# Neural-network predictions for real and hypothetical materials

| Compound | Theory | Remark | Conduction band lineup (second layer measured from the first layer) [eV] |
|---|---|---|---|
| BaTiO3/SrHf0.5Sn0.5O3 on Na0.5Ag0.5NbO3(001) | an ML model of a dielectric-dependent hybrid + SOC | this method failed a lab check | 2.82 |
| SrSnO3/SrHfO3 heterojunction (substrate: LaScO3(001)) | an ML model of a dielectric-dependent hybrid + SOC | this method failed a lab check | 2.28 |
| LaYO3/BaSn0.5Zr0.5O3 heterojunction (substrate: LaScO3(001)) | an ML model of a dielectric-dependent hybrid + SOC | this method failed a lab check | -0.72 |
| NaSbO3/LaSc0.25Y0.75O3 on PrScO3(001) | an ML model of a dielectric-dependent hybrid + SOC | this method failed a lab check | 3.95 |
| SrSnO3/CaZrO3 heterojunction (substrate: NdScO3(001)) | an ML model of a dielectric-dependent hybrid + SOC | this method failed a lab check | 1.99 |
| AgNbO3/Ca0.5Pb0.5Sn0.25Ti0.75O3 on SrTiO3(001) | an ML model of a dielectric-dependent hybrid + SOC | this method failed a lab check | 0.73 |
| β-In0.5Al0.5GaO3/β-Al1.5In0.25Ga0.25O3 heterojunction (substrate: β-Al0.25In0.5Ga1.25O3(010)) | an ML model of a dielectric-dependent hybrid + SOC | this method failed a lab check | 0.93 |
| Ba0.5Sr0.5Sn0.5Ti0.5O3/CaHfO3 heterojunction (substrate: PbTiO3(001)) | an ML model of a dielectric-dependent hybrid + SOC | this method failed a lab check | 1.51 |